Rough figures, taken from calculations and perturbed at random

approximate DFT-HSE06 run on o-HfO2 (Pca21), complex formed by a La-for-Hf substitution and a C-for-O substitution (remark: the host may rearrange around C_O–La_Hf(+5); C_O–La_Hf(+5) may not be converged) finished: (5+/+) CTL above the VBM = 2.66 eV
approximate DFT-HSE06 run on wurtzite GaN, complex formed by interstitial N and interstitial N finished: (+/0) CTL above the VBM = 2.52 eV